Within ML-RPBE, the (100) surface of LaRu4B4 (space group P42/n) is found to have a carbon adsorption energy calculated with the RPBE functional of 1.9 eV.